Machine-learning estimates, not calculations

Within ML-estimated HSE06 hybrid DFT, a Co interstitial defect paired with a F interstitial defect in monoclinic ZrO₂ (P2₁/c, #14) (remark: shallow levels aren't counted) is found to have a transition level above valence band (0/-1) of 4.18 eV.
Within ML-estimated HSE06 hybrid DFT, Hf on Al's site next to interstitial Cr in α-Al2O3 (R-3c) (remark: shallow levels aren't counted) is found to have a transition level above valence band (-1/-2) of 7.83 eV.